Surrogate-model predictions

disilicon dinitride oxide (Si2N2O) [Cmc21, #36], pair made of substitutional Y on the Si site and substitutional Ca on the Si site | ML-predicted HSE06 hybrid DFT (remark: shallow levels aren't counted) | E(+1/+2) - E_VBM 0.22 eV
alpha-quartz silica, pair made of an interstitial Cu atom and substitutional K on the Si site | ML-estimated HSE06 hybrid DFT | association energy (positive = bound) for (K_Si-Cu_i)× formed from K_Si′ + Cu_i• 3.01 eV
HfZrO4 [Pc], Sc on Hf's site next to Y on Hf's site, an ordered alloy | ML-predicted HSE06 hybrid DFT | association energy (positive = bound) for (Sc_Hf-Y_Hf)× formed from Sc_Hf× + Y_Hf× 0.9 eV
4H-silicon carbide, pair made of substitutional Br on the Si site and substitutional Be on the Si site | ML-estimated HSE06 hybrid DFT | association energy (positive = bound) for neutral defects 3.87 eV
BN [F-43m], Ba migration by the vacancy mechanism, zinc-blende, on B's site, paired with a vacancy of B, charge -4 | ML-estimated HSE06 hybrid DFT | migration barrier 4 eV
Al2O3 [C2/m], C migration by the interstitial mechanism, θ-phase, charge +4 | ML-estimated r2SCAN meta-GGA | migration barrier 1.69 eV
zinc-blende Si0.5Ge0.5 [F-43m, #216], pair made of substitutional Zn on the Si site and substitutional Sn on the Ge site, ordered mixed crystal | estimated HSE06 hybrid DFT | association energy (positive = bound) for (Sn_Ge-Zn_Si)′ formed from Sn_Ge× + Zn_Si′ 0.14 eV
wurtzite GaN [P63mc], Al on Ga's site next to Ta on Ga's site | ML-HSE06 hybrid DFT | association energy (positive = bound) for (Al_Ga-Ta_Ga)× formed from Al_Ga× + Ta_Ga× 0.03 eV
monoclinic zirconia [P21/c, #14], pair made of substitutional N on the O site and substitutional C on the Zr site | ML-HSE06 hybrid DFT | association energy (positive = bound) for (C_Zr-N_O)′′′′′ formed from C_Zr′′′′ + N_O′ -0.42 eV
rhombohedral LaAlO3 [R-3c], Ga on Al's site next to Na on Al's site | ML-estimated HSE06 hybrid DFT (remark: shallow levels aren't counted) | E(0/+1) - E_VBM 0.45 eV
monoclinic hafnium oxide [P21/c, #14], pair made of an interstitial F atom and an interstitial Co atom | ML-HSE06 hybrid DFT | association energy (positive = bound) for (Co_i-F_i)′ formed from Co_i× + F_i′ 0.32 eV
2H-WSe2 [P63/mmc], F on Se's site next to a vacancy of Se | ML-predicted HSE06 hybrid DFT | association energy (positive = bound) for Fermi level in the middle of the gap 0.39 eV
β-silicon nitride, pair made of substitutional P on the Si site and substitutional As on the Si site | ML-predicted HSE06 hybrid DFT | association energy (positive = bound) for (As_Si-P_Si)× formed from As_Si′ + P_Si• 1.19 eV
zinc-blende ZnS, pair made of substitutional Mo on the Zn site and substitutional Ba on the Zn site | ML-estimated HSE06 hybrid DFT (remark: shallow levels aren't counted) | E(0/+1) - E_VBM 1.89 eV
diamond cubic silicon [Fd-3m, #227], pair made of a Mg substitutional and a B substitutional | ML-predicted HSE06 hybrid DFT (remark: shallow levels aren't counted) | E(-2/-1) - E_VBM 0.89 eV
diamond (carbon), pair made of an interstitial O atom and a Mg substitutional | ML-HSE06 hybrid DFT | association energy (positive = bound) for Fermi level in the middle of the gap 3.45 eV
fluorite calcium fluoride, pair made of substitutional Sc on the Ca site and substitutional As on the F site | ML-HSE06 hybrid DFT (remark: shallow levels aren't counted) | E(+2/+3) - E_VBM 2.74 eV
magnesium oxide (MgO) [Fm-3m, #225], pair made of an interstitial K atom and an O monovacancy | ML-HSE06 hybrid DFT (remark: shallow levels aren't counted) | E_CBM - E(0/+1) 0.14 eV
rutile tin dioxide, pair made of substitutional S on the O site and substitutional F on the O site | ML-estimated HSE06 hybrid DFT | association energy (positive = bound) for Fermi level in the middle of the gap 0.25 eV
germanium dioxide (GeO2) [P42/mnm, #136], interstitial Nb diffusion, rutile, charge state 0 | surrogate r2SCAN meta-GGA | migration barrier 1.14 eV
molybdenite (molybdenum disulfide) [P63/mmc, #194], pair made of a S monovacancy and substitutional Y on the Mo site | ML-HSE06 hybrid DFT | association energy (positive = bound) for neutral defects 0.61 eV
HfSiO4 [I41/amd], B on Si's site next to Na on Hf's site | ML-predicted HSE06 hybrid DFT | association energy (positive = bound) for (B_Si-Na_Hf)′′′ formed from B_Si′ + Na_Hf′′ 0.23 eV
zinc-blende indium phosphide, pair made of an interstitial C atom and substitutional F on the P site | ML-predicted HSE06 hybrid DFT | association energy (positive = bound) for (F_P-C_i)• formed from F_P• + C_i× 1.92 eV
zircon-type ZrSiO4, pair made of substitutional Ta on the Zr site and substitutional C on the Zr site | ML-predicted HSE06 hybrid DFT | association energy (positive = bound) for (C_Zr-Ta_Zr)•• formed from C_Zr• + Ta_Zr• 0.16 eV